Machine-learning estimates, not calculations

estimated HSE06 predicts that the -1 state of P_i in SiC (space group F-43m) (3C) has a diffusion barrier of 1.76 eV.
estimated HSE06 gives a complex of a Sr_Al substitution and a C_i interstitial in alpha-Al2O3 (remark: shallow levels aren't counted) an energy of the -1/-2 transition above the valence band top of 5.63 eV.
ML-HSE06 predicts that the Ge_Al-Ni_i pair in wurtzite AlN (remark: shallow levels aren't counted) has a +1/-1 thermodynamic level (from VBM) of 4.47 eV.
estimated HSE06 predicts that substitutional indium on the hafnium sublattice paired with a Mg_Hf substitution in o-HfO2 (space group Pca21) (remark: shallow levels aren't counted) has an energy of the -1/-3 transition above the valence band top of 1.56 eV.
ML-HSE06 gives the Ni interstitial adjacent to the O-on-Si substitution in diamond cubic Si (space group Fd-3m) a binding energy (positive if they attract) (between neutral defects) of 0.88 eV.
ML-estimated HSE06 predicts that a complex of Se on the O sublattice and Sc substituting for Zr at nearest-neighbour separation in monoclinic ZrO2 (space group P21/c) has a stabilization energy of the pair in Sc_Zr(-1) + Se_O(0) → Sc_Zr–Se_O(-1) of 0.25 eV.
surrogate HSE06 predicts that the As_Ge-Co_i pair in α-quartz GeO2 (space group P3121) (remark: shallow levels aren't counted) has a ε(+3/+2) above the valence band maximum of 1.53 eV.
ML-predicted HSE06 predicts that one N atom in an interstitial position as a nearest neighbour of Hf occupying one Ga site in wurtzite GaN (remark: shallow levels aren't counted) has a location of ε(+1/0) above the valence band edge of 1.7 eV.
surrogate HSE06 gives P substituting for O paired with a F atom at an interstitial site in crystalline InGaZnO4, with Ga and Zn ordered in rows a Fermi-level-dependent binding energy at mid-gap of 2.07 eV.
ML-estimated HSE06 predicts that the La_In-Fe_i pair in bixbyite In2O3 (remark: shallow levels aren't counted) has a CBM-referenced depth of ε(+3/+2) of 1.77 eV.